ML-r2SCAN+U predicts that W4Co2Sc9Na2N26O4 (C2/c) has a G of 52 GPa.
ML-r2SCAN predicts that Ir2RuV (P4/mmm) has a Drude plasma energy ħΩ_p of 6.43 eV.